Estimated by a model fitted to DFT

diamond cubic silicon, interstitial Si complexed with a substitutional C impurity (Si_i–C_Si)
functional: ML-predicted HSE06
association energy (isolated defects minus complex) for (C_Si-Si_i)^{0} from C_Si^{0} + Si_i^{0}: 1.39 eV

monoclinic hafnia [P21/c], vacancy on the Hf sublattice complexed with a Si substitutional on O (V_Hf–Si_O)
functional: estimated HSE06
association energy (isolated defects minus complex) for (Si_O-V_Hf)^{-6} from Si_O^{-2} + V_Hf^{-4}: -0.2 eV

2H-aluminum nitride, Ti substitutional on Al complexed with a Ba substitutional on Al (Ti_Al–Ba_Al)
functional: estimated HSE06
association energy (isolated defects minus complex) for p-type limit, E_F = E_v: -0.11 eV

zirconium dioxide [P21/c], interstitial Ru (Ru_i) diffusion, monoclinic, +2 charge state
functional: estimated r2SCAN
migration barrier: 3.51 eV

theta-aluminum oxide, F substitutional on O complexed with a Ca substitutional on Al (F_O–Ca_Al)
functional: estimated HSE06
remark: shallow levels aren't counted
(0/-2) transition level below the conduction band: 0.18 eV

4H-SiC [P63mc], As on C's site next to Au on C's site
functional: estimated HSE06
remark: shallow levels aren't counted
(-1/-2) double acceptor level above the valence band: 2.69 eV

diamond-cubic germanium, Na interstitial complexed with a substitutional Au impurity (Na_i–Au_Ge)
functional: ML-HSE06
association energy (isolated defects minus complex) for (Au_Ge-Na_i)^{-2} from Au_Ge^{-2} + Na_i^{+1} + e⁻: 0.78 eV

rutile GeO2 [P42/mnm], C on O's site next to interstitial Co
functional: ML-estimated HSE06
remark: shallow levels aren't counted
(+3/+2) triple donor level above the valence band: 1.09 eV